SrIrF5 [C2/c, #15]; ML-r2SCAN shifted to the HSE06 gap; threshold energy for direct absorption of 1 per micrometer 3.5 eV
Ca3CoMnO6 [C2/c]; ML-r2SCAN+U; energy separation to the next valence band of the same spin 0.00 eV